Estimates, from a fitted model

# ML-estimated coefficient of thermal conductivity [W/(m K)]; ML-estimated Debye temperature Θ_D [K]; ML-estimated highest phonon frequency [cm⁻¹]; ML-estimated enthalpy of formation [eV atom⁻¹]
Ca2ScTaSe6, 1.07, 243, 290, -1.6
GdAg₄As₉Se₁₇, 0.63, 180, 260, -0.28
Cu0.68Tl0.276Ag0.024InTe2, 1.10, 174, 180, -0.34
Na2KPdF5, 1.78, 321, 540, -2.5
Sr₀.₀₃Ca₀.₉₇H₂O₂, 12.1, 405, 3800, -2.1
HfTi6Fe4O13, 2.92, 502, 660, -2.7
NdAsS4, 1.62, 255, 440, -1.1
Mg₂AgBiF₈, 1.05, 344, 530, -2.9
RbEuTiHgS₅, 0.97, 191, 420, -1.4
YbMg2P2, 4.12, 380, 320, -1.1
Li0.02Se0.98, 1.23, 154, 280, 0.00
barium hexafluorophosphate, 1.32, 237, 930, -3.2
NaLaTi₂Se₆, 0.64, 221, 300, -1.5
Cd₂Ge, 12.1, 231, 140, 0.01
FeCoBi, 11.9, 229, 230, 0.12
CoGa₂, 34.8, 411, 290, -0.26